| Compound | Symmetry | Case | Method | Remark | Result |
|---|---|---|---|---|---|
| cubic HfZr3C4 | No. 221 | - | ML-DFT (r2SCAN) | - | r2SCAN plasma frequency 3.05 eV |
| Pnma LaYO3(100) on Pnma Ca2SiO4(100) | - | - | ML-r2SCAN+rVV10 with HSE06 band edges | - | valence band discontinuity ΔE_v (positive if higher in LaYO3) 0.52 eV |
| Co2Si/Ga2AsP (001) contact | - | - | ML-DFT (r2SCAN) | - | γ_int 1.55 J m-2 |
| In | C2/m | dilute Pt solute | ML-r2SCAN+rVV10 | - | impurity solution energy relative to its pure element -0.54 eV |
| rhombohedral CrCl3(10-17) | No. 148 | from the bulk band edges | ML-hybrid DFT (HSE06) | - | VBM depth below vacuum 8.59 eV |
| orthorhombic LaYO3 (100) on a cubic SrTiO3 (110) substrate | - | - | ML-r2SCAN+rVV10 | this method failed a lab check | work of separation 2.65 J m-2 |
| two-layer TiCl2 | - | - | ML-r2SCAN+rVV10 | this method failed a lab check | work of separation 0.198 J m-2 |
| δ-Ni2Si (001) deposited on cubic CdF2 (110), coincidence cell 3 | - | - | ML-r2SCAN+rVV10 with HSE06 band edges | this method failed a lab check | φ_Bn 0.35 eV |
| Hg0.625Zn0.3125Mg0.0625Te/Zn0.25Mg0.75Se0.0625Te0.9375 heterojunction, (110) orientation, at the in-plane lattice constant of InP | - | - | ML-HSE06 + spin-orbit coupling | this method failed a lab check | conduction band discontinuity ΔE_c (positive if higher in Zn0.25Mg0.75Se0.0625Te0.9375) 0.89 eV |
| cubic Na2HgPb(111) | No. 216 | - | ML-DFT (r2SCAN) | - | electron work function 2.69 eV |
| a-SiO2–Y2O3–Al2O3 (71 mol% SiO2, 17.4 mol% Y2O3, 11.6 mol% Al2O3) | - | - | ML-DFT (r2SCAN) | a learned potential made the glass | formation energy -3.20 eV atom⁻¹ |
| orthorhombic Ca3Ni2Si2(011) | No. 57 | - | ML-DFT (r2SCAN) | - | surface energy σ 0.93 J m-2 |
| rhombohedral CuAsS | No. 166 | - | ML-r2SCAN+rVV10 | - | shear modulus G 20.3 GPa |
| amorphous W39B51Ir10 | - | - | ML-DFT (r2SCAN) | a learned potential made the glass | material density 14.72 g cm⁻³ |
| tetragonal Ba13Hg2Te13(001) | No. 139 | - | ML-DFT (r2SCAN) | - | surface energy σ 0.25 J m-2 |
| Sr2RhGa | R3m | - | ML-r2SCAN+rVV10 | - | plasma energy ħω_p 3.60 eV |